Estimates for ideal, clean interfaces

With ML-predicted r2SCAN+rVV10, we obtain for Cmcm TaB(001) on P6/mmm TiB2(0001) an ideal work of separation (W_sep) of 5.14 J m⁻².

Calculations on hcp Lu(10-11) on top of tetragonal TiSb2(112) with ML-predicted r2SCAN+rVV10 yield an ideal work of separation (W_sep) of 2.55 J m⁻².

Calculations on hexagonal Zn(0001) on top of cubic CaTe(100) with ML-predicted r2SCAN+rVV10 (remark: this method failed a lab check: work of separation) yield an ideal work of separation (W_sep) of 0.54 J m⁻².

Calculations on fcc Pd(100) on top of orthorhombic CaBr2(010) with ML-predicted r2SCAN+rVV10 (remark: this method failed a lab check: work of separation) yield an ideal work of separation (W_sep) of 0.84 J m⁻².

With ML-predicted r2SCAN+rVV10, we obtain for cubic NbO(100) on top of D8m V5Si3(100) an ideal work of separation (W_sep) of 4.05 J m⁻².

Calculations on cubic KBr(100) on top of tetragonal ZnF2(110) with ML-predicted r2SCAN+rVV10 yield an ideal work of separation (W_sep) of 0.39 J m⁻².

Calculations on rock-salt CdO(100) on top of cubic K2PdCl6(110) with ML-predicted r2SCAN+rVV10 yield an ideal work of separation (W_sep) of 0.36 J m⁻².

With ML-predicted r2SCAN+rVV10, we obtain for β-MoTe2(001) on top of orthorhombic V2C(110) an ideal work of separation (W_sep) of 2.09 J m⁻².

Calculations on Pm-3n Nb3Au(100) on P63/mmc CuScO2(11-20) with ML-predicted r2SCAN+rVV10 (remark: this method failed a lab check: work of separation) yield an ideal work of separation (W_sep) of 2.17 J m⁻².

With ML-predicted r2SCAN+rVV10, we obtain for hexagonal AlB2(0001) on top of cubic CoCr2O4(111) (remark: this method failed a lab check: work of separation) an ideal work of separation (W_sep) of 2.37 J m⁻².

Calculations on cubic CsBr(110) on top of cubic CoCr2O4(110) with ML-predicted r2SCAN+rVV10 yield an ideal work of separation (W_sep) of 0.54 J m⁻².

Calculations on orthorhombic YGe(010) on top of rock-salt KH(110) with ML-predicted r2SCAN+rVV10 (remark: this method failed a lab check: work of separation) yield an ideal work of separation (W_sep) of 0.79 J m⁻².

With ML-predicted r2SCAN+rVV10, we obtain for anti-ThCr2Si2-type La2BiO2(103) on top of rhombohedral SmSI(0001) (remark: this method failed a lab check: work of separation) an ideal work of separation (W_sep) of 0.53 J m⁻².

Calculations on hexagonal Zr(0001) on top of monoclinic Pd5B2(100) with ML-predicted r2SCAN+rVV10 yield an ideal work of separation (W_sep) of 4.12 J m⁻².

Calculations on orthorhombic SrZrO3(101) on top of tetragonal BaTiO3(100) with ML-predicted r2SCAN+rVV10 yield an ideal work of separation (W_sep) of 3.1 J m⁻².

With ML-predicted r2SCAN+rVV10, we obtain for R-3m Sb2Te3(0001) on Fm-3m Rb2TeCl6(100) an ideal work of separation (W_sep) of 0.15 J m⁻².